* B2NiF8 [C2/m]: ML-r²SCAN+U+rVV10 B 23 GPa
* monoclinic chromium iridium oxide (CrIr3O9) [P2_1/c, monoclinic]: ML-r2SCAN B 212 GPa
* tetragonal La-Au-In compound La2Au2In [P4/mbm, tetragonal]: ML-r2SCAN B 72 GPa
* tetragonal Mn-Sr-Mg compound Mn4Sr4Mg [I4/m, tetragonal]: ML-r2SCAN B 25 GPa
* cubic Cr-Ni compound CrNi7 [P4_132, cubic]: ML-r2SCAN B 200 GPa
* hexagonal Y-Au-Ga compound Y2Au3Ga6 [P-62m, hexagonal]: ML-r2SCAN B 95 GPa
* tetragonal Ta2Zn4Si8Ni25Os [P4/mmm, tetragonal]: ML-r2SCAN B 224 GPa
* tetragonal gadolinium zinc silicide (GdZn2Si2) [P4/nmm, tetragonal]: ML-r2SCAN B 91 GPa
* triclinic lanthanum copper palladium oxide (La2CuPdO6) [P1, triclinic]: ML-r²SCAN+U B 146 GPa
* monoclinic Yb-Pt compound Yb5Pt2 [C2/c, monoclinic]: ML-r2SCAN B 47 GPa
* triclinic sodium cobalt nitride (Na4CoN2) [P-1, triclinic]: ML-r2SCAN B 30 GPa
* Ta2TeSe8 [I422]: ML-r²SCAN+rVV10 B 25 GPa
* tetragonal calcium silver fluoride (CaAg2F4) [I4_1/a, tetragonal]: ML-r2SCAN B 64 GPa
* monoclinic Ca-Ag-Ni compound Ca2Ag3Ni2 [C2/m, monoclinic]: ML-r2SCAN B 68 GPa
* orthorhombic copper monotelluride [Cmcm, orthorhombic]: ML-r2SCAN B 41 GPa
* monoclinic HfFeSn2Rh3Au [P2/m, monoclinic]: ML-r2SCAN B 163 GPa
* tetragonal yttrium rhodium selenide (YRh4Se2) [P4_2/mnm, tetragonal]: ML-r2SCAN B 170 GPa
* rhombohedral Li4FeCoMoS7 [R-3m, rhombohedral]: ML-r2SCAN B 62 GPa
* monoclinic rubidium scandium oxide (RbSc3O5) [C2/m, monoclinic]: ML-r²SCAN+rVV10 B 102 GPa
* monoclinic radium aluminum titanium oxide (RaAl2Ti2O8) [Pm, monoclinic]: ML-r2SCAN B 68 GPa
* trigonal rhodium iron selenide (Rh3Fe2Se) [P-3m1, trigonal]: ML-r2SCAN B 156 GPa
* tetragonal Sr3La2O5Te [P4/mmm, tetragonal]: ML-r2SCAN B 67 GPa
* MgV2Ir3Sb3 [Imm2]: ML-r2SCAN B 158 GPa
* cubic europium gold oxide (Eu3Au3O4) [I-43d, cubic]: ML-r²SCAN+rVV10 B 91 GPa